Properties predicted by machine learning for known or invented materials.

Calculations on Sc10SbAs2S3O3 in C2/m, No. 12 with ML-r2SCAN meta-GGA yield a 550 nm reflectance of 34.5 %.
Calculations on Ti3Pd3Pt in Cmcm with ML-r2SCAN meta-GGA yield a 550 nm reflectance of 50.6 %.
Calculations on Rh3LiGa4 in R3, No. 146 with ML-r2SCAN meta-GGA yield a 550 nm reflectance of 49.5 %.
Calculations on Ca9Nd5Ga24Ir3Au9 in C2/m, No. 12 with ML-r2SCAN meta-GGA yield a 550 nm reflectance of 55.4 %.
Calculations on Hf3Zn2Cu in P4/mmm, No. 123 with ML-r2SCAN meta-GGA yield a 550 nm reflectance of 54.8 %.
Calculations on In2GaBiPt2 in P3m1 with ML-r2SCAN+rVV10 yield a 550 nm reflectance of 60.0 %.
Calculations on Ba2Pd6AuSb in C2/m, No. 12 with ML-r2SCAN meta-GGA yield a 550 nm reflectance of 53.0 %.
Calculations on Y3Pd7Ga2 in R-3m, No. 166 with ML-r2SCAN meta-GGA yield a 550 nm reflectance of 57.5 %.
With ML-r2SCAN meta-GGA, we obtain for AgCdAu11 in C2/m a 550 nm reflectance of 68.9 %.
Calculations on Mo12Co2ReSi in Pmmm, No. 47 with ML-r2SCAN meta-GGA yield a 550 nm reflectance of 62.7 %.
Calculations on Ge2AgB in R3m, No. 160 with ML-r2SCAN meta-GGA yield a 550 nm reflectance of 51.0 %.
Calculations on Ca2GaAg in Cmcm, No. 63 with ML-r2SCAN meta-GGA yield a 550 nm reflectance of 63.4 %.